These calculated values have been blurred a little, so none is exact

Formula & Symmetry & System & Method & Remark & Result \\
\hline
zinc-blende gallium antimonide & - & vacancy-mediated Mg diffusion on the Ga sublattice, net charge -4 & approximate HSE06 & The guest and the vacancy have formal charges of one sign, so they may repel, and be kept together only by the definition; In r2SCAN a form with the empty site further from the guest, or the host further rearranged, lies up to 0.1 eV below the lowest compact form; The r2SCAN search in 128 sites also met a path whose top is at only about 1.6 eV & 3D migration barrier 2.24 eV \\
zinc-blende aluminum arsenide & - & vacancy-mediated Te diffusion on the As sublattice, doubly positive & approximate r2SCAN & The guest and the vacancy have formal charges of one sign, so they may repel, and be kept together only by the definition & 3D migration barrier 3.24 eV \\
rock-salt titanium carbide & - & N$_\text{i}$ diffusion & approximate r2SCAN & - & 3D migration barrier 2.44 eV \\
diamond-cubic silicon & - & vacancy-mediated Sn diffusion on the Si sublattice, singly negative, unpaired electrons: 1 & approximate HSE06 & - & 3D migration barrier 2.12 eV \\
ordered zinc-blende Si$_{0.5}$Ge$_{0.5}$ & - & Ni$_\text{i}$ diffusion, net charge 0 & approximate r2SCAN & - & 3D migration barrier 0.37 eV \\
rhombohedral yttrium oxyfluoride & - & Li$_\text{i}$ diffusion, singly positive & approximate HSE06 & The lowest form's or the saddle's largest moves, in the smaller cell and then in HSE06, add up to over 0.8 Å, so HSE06's value is less sure & migration energy for two-dimensional diffusion in the (0 0 1) plane 1.75 eV \\
GaN & P63mc & Ti migration by the interstitial mechanism, wurtzite, charge +3, unpaired electrons: 1 & approximate r2SCAN & - & migration energy for two-dimensional diffusion in the (0 0 1) plane 1.87 eV \\
monoclinic hafnium oxide & - & vacancy-mediated Mg diffusion on the Hf sublattice, net charge -6 & approximate r2SCAN & The guest and the vacancy have formal charges of one sign, so they may repel, and be kept together only by the definition & migration energy along [0 0 1] 1.98 eV \\
4H-silicon carbide & - & Cl$_\text{i}$ diffusion, singly positive & approximate r2SCAN & - & migration energy for two-dimensional diffusion in the (0 0 1) plane 1.85 eV \\
diamond-cubic germanium & - & Na$_\text{i}$ diffusion, singly positive & approximate r2SCAN & - & 3D migration barrier 0.73 eV \\
hexagonal boron nitride & - & W$_\text{i}$ diffusion, doubly positive, unpaired electrons: 2 & approximate HSE06 & - & migration energy for two-dimensional diffusion in the (0 0 1) plane 2.2 eV \\
bulk 2H-tungsten diselenide & - & Pt$_\text{i}$ diffusion, net charge 0 & approximate r2SCAN & - & migration energy for two-dimensional diffusion in the (0 0 1) plane 1.21 eV \\